compound	symmetry	system	method	specific surface energy [J/m^2]
Pd3As2S8	P-3m1	(20-21) surface	ML-r2SCAN+rVV10	0.30
Ti4ZnC2S	P-6m2	(0001) surface	ML-DFT-r2SCAN	1.57